Predictions of a model fitted to DFT (not simulated directly):

BeSiAsP in Cc, B-on-Si substitution (BSi); ML-r2SCAN with HSE06 band edges (remark: further charges may be stable); (0/1-) CTL above the VBM 0.03 eV